# Neural-network predictions

## VSe4 (C2/c, No. 15), at T = 300 K
ML-r2SCAN+rVV10 results
τ_median of heat-conducting phonons: 15 ps